compound; symmetry; case; theory; remark; result
Ba1 Fe1 N2 Sr1; C2/m; -; ML-DFT-r2SCAN; -; rigidity modulus 23.3 GPa
Lu3 N4 Zr1; Pm-3m; -; ML-DFT-r2SCAN; -; incompressibility 212 GPa
elemental silicon; I4_1/amd; Sb in dilute solid solution; ML-DFT-r2SCAN; -; solution enthalpy referenced to the pure solute element 1.15 eV
TiGaAu2; F-43m; -; ML-DFT-r2SCAN; -; estimated energy band gap 0.00 eV
B8 Ba4 Br3 Ga2 Na1 O18; P4_2nm; -; ML-DFT-HSE06; -; estimated energy band gap 5.14 eV
Sr7Mn3CdB8O23; R32; -; ML-r²SCANh; -; optical dielectric constant 3.00
P42/mnm Ti2N(111) on I-42d SiO2(001); -; -; ML-r²SCAN+rVV10; this method failed a lab check; work of separation 2.95 J/m²
GaZnBi2; I4/mmm; neutral Bi vacancy, Bi-rich; ML-r²SCAN+rVV10; -; ΔEf 0.52 eV
glassy Te0.75Y0.21Al0.04O1.141N0.489; -; -; ML-DFT-r2SCAN; a learned potential made the glass; estimated E_gap (incl. tail states) 2.00 eV
WSe2 monolayer channel with an a-Al2Ca2O5 dielectric; -; -; ML-r²SCAN with hybrid band edges; "a learned potential made the glass; this method failed a lab check"; ΔEc (Al2Ca2O5 minus WSe2) 2.56 eV
AgYTe2 (100) (P-42_1m)/BaO2 (001) (I4/mmm) stack; -; -; ML-r²SCAN+rVV10 with HSE06 band edges; -; Ev(AgYTe2) - Ev(BaO2) -0.02 eV
Sr0.5Pb0.5Zr0.25Ti0.75O3–AgTaO3 heterointerface on PbSnO3(001); -; -; an ML model of a dielectric-dependent hybrid + spin-orbit coupling; this method failed a lab check; Ec(AgTaO3) - Ec(Sr0.5Pb0.5Zr0.25Ti0.75O3) 0.22 eV
Ge1 La1 Se1; R-3m; -; ML-r²SCAN and r²SCAN+rVV10; -; optical dielectric constant 12.1
crystalline WZrC2 gate electrode on a-HfO2; -; -; ML-DFT-r2SCAN; "a learned potential made the glass; this method failed a lab check"; effective work function (EWF) 4.00 eV
Ga2 In2 O8 Sn1; C2/m; -; ML-DFT-r2SCAN; without LO-TO splitting; highest optical phonon frequency at Γ 724 1/cm
Ag1 Cl9 Hg2 Li3; P-3m1; -; ML-r²SCAN+rVV10; -; heat of formation -1.27 eV per atom
copper thiogallate; I-42d; -; ML-B3LYP; -; εs 9.0
Al2 Ca1 Se4; R-3m; (0001) slab; ML-DFT-r2SCAN; -; surface energy σ 0.03 J/m²
O4 Sn1; I4_1/amd; -; ML-r²SCAN+rVV10; -; hole eff. mass 3.9 m₀
Yb5Ti7Ge7Pt2W7; P-62m; -; ML-DFT-r2SCAN; -; incompressibility 142 GPa
Cu3 Li1; Pm-3m; -; ML-DFT-r2SCAN; -; mean linear CTE at 300 K 18.6 ppm/K
Ga1 Hf6 Zn5; Immm; -; ML-DFT-r2SCAN; -; plasma frequency ωp 3.09 eV
As2 Mn2 O8 Ra1; R-3; (0001) slab, from the bulk band edges; ML-r²SCAN+U; -; ionization energy 4.30 eV
HfN deposited on AlGaSb2 (001); -; -; ML-DFT-r2SCAN; -; energy per unit interface area 1.05 J/m²